Surrogate-model predictions

[ML-DFT-HSE06] bixbyite indium(III) oxide in Ia-3, F–Co complex (F_O–Co_i): pair binding energy (n-type limit, E_F = E_c, positive = bound) = -0.33 eV
[ML-estimated DFT-HSE06] h-BN in P63/mmc, Cl on N's site next to interstitial Ni: pair binding energy ((Cl_N–Ni_i)⁺² formed from Cl_N⁺² + Ni_i⁰, positive = bound) = 0.67 eV